Output of a DFT surrogate for materials that may not exist:

- Mn3VS4 (P-43m): ML-r²SCAN+rVV10 and r²SCAN largest longitudinal piezoelectric charge coefficient 5 pC/N
- SrCoMnTaO<sub>6</sub> (P2<sub>1</sub>/m, no. 11): ML-r²SCAN+U and HSE06 ionic dielectric constant 20
- Sn3TiO5 (P21): ML-r²SCAN largest longitudinal piezoelectric charge coefficient 13 pC/N
- MgSe<sub>2</sub> (110) (Pa-3, no. 205), from the bulk band edges: ML-r²SCAN CBM depth below vacuum 3.7 eV
- ScSbF<sub>6</sub> (Fm-3m, no. 225): ML-r²SCAN shifted to the HSE06 gap direct contribution to the absorption coefficient at 589 nm 0 per μm
- C<sub>22</sub>H<sub>26</sub>Br<sub>2</sub>Ta<sub>2</sub>O<sub>2</sub> (P-1, no. 2): ML-r²SCAN+rVV10 shifted to the HSE06 gap estimated absorption onset relative to the band gap 0.06 eV
- LuCO₄ (P2₁/c): ML-r²SCAN combined IR intensity of all vibrational modes 4850 km/mol
- CaRu<sub>2</sub>Al<sub>10</sub> (Cmcm, no. 63): ML-r²SCAN electrical resistivity times electron mean free path (ρ·λ) for transport along the best axis 27 ×10⁻¹⁶ Ω m²
- P<sub>2</sub>Te<sub>3</sub> (Pnma, no. 62): ML-HSE estimated lowest direct bandgap 0.8 eV
- MgCaSb (P4/nmm): ML-r²SCAN optical reflectivity R at 450 nm 44 %
- PdHf<sub>7</sub>O<sub>16</sub> (P1, no. 1): ML-r²SCAN+U phonon contribution to the Helmholtz free energy (T = 50 K) 68 meV atom⁻¹
- Ba2Zn(BO3)2 (R-3m), at 300 K: ML-r²SCAN+U median free path of the heat carriers 6 nm